ML estimates for known or invented materials.

Zr7Nb14Fe5Sb9 (C2/m, no. 12) | ML-r2SCAN meta-GGA | √⟨v_F²⟩ 2.06 ×10⁵ m/s
Sr5Nd8Mn4O21 (I4/m, no. 87), T/K = 300 | ML-r2SCAN+U | lattice thermal conductivity at a grain size of 100 nm 1.09 W/(m·K)